According to ML-r2SCAN+rVV10 with HSE06 band edges, the As (01-12)/Sb$_{2}$Te$_{3}$ monolayer contact (remark: this method failed a lab check) has an electron Schottky barrier of -0.04 eV. At the ML-r²SCAN level, the (Pd_As + As_Pd) defect complex in AgPdAsO$_{6}$ (space group P-31c) (charge: 0) shows an energy cost of swapping two nearby atoms of 0.42 eV. At the ML-r2SCAN+rVV10 level, tetragonal CuInS$_{2}$ (110)/SmNiSb (110) (F-43m) (remark: this method failed a lab check) shows a work per unit area to separate the interface into two free surfaces of 1.45 J/m^2. According to ML-r²SCAN, melt-quenched amorphous boron niobium bismuth oxide (B$_{0.6}$Nb$_{0.32}$Bi$_{0.08}$O$_{1.82}$) (remark: a learned potential made the glass) has a static dielectric constant of 10.4. At the ML-r2SCAN+rVV10 level, Rb$_{6}$SrCl$_{8}$ (space group Fm-3m) shows an average electron effective mass of 0.46 m₀. At the ML-r2SCAN with HSE06 band edges level, the Co$_{\mathrm{Mg}}$ defect in ordered Mg$_{0.25}$Zn$_{0.75}$Se (space group P-43m) (at the allowed chemical potentials that minimize its formation energy) (remark: further charges may be stable) shows a formation energy with the Fermi level at midgap of 0.13 eV. At the ML-r2SCAN+rVV10 level, the Re (10-10)/ZrSe$_{2}$ monolayer contact shows an unrelaxed separation energy per unit area of 1.93 J/m^2. According to ML-HSE06, the La$_{2}$NCl$_{3}$(031) surface (space group Ibam) (from the bulk band edges) has an ionisation energy of 6.39 eV.